formula & method & remark & result \\
\hline
Si0.34375Ge0.65625/Sn0.8125Ge0.1875 heterostructure on GaAs(110) & ML-HSE06 + SOC & this method failed a lab check & conduction band step from Si0.34375Ge0.65625 to Sn0.8125Ge0.1875 -0.35 eV \\
In0.4375Al0.5625As0.75P0.25/In0.0625Ga0.9375As0.875P0.125 heterostructure on GaP0.75Sb0.25(001) & ML-HSE06 + SOC & this method failed a lab check & conduction band step from In0.4375Al0.5625As0.75P0.25 to In0.0625Ga0.9375As0.875P0.125 -0.12 eV \\